ML estimates for possibly hypothetical materials:

When rhombohedral Bi2 Ca1 O4(0001) (R-3m) (from the bulk band edges) is calculated with ML-HSE, the IP is 5.04 eV.